Neural-network predictions for materials that may not exist

Sc2VS4(AsS4) (I-4m2), As/V site exchange, charge: 0 by ML-r2SCAN -> antisite pair formation energy (nearby sites) 1.0 eV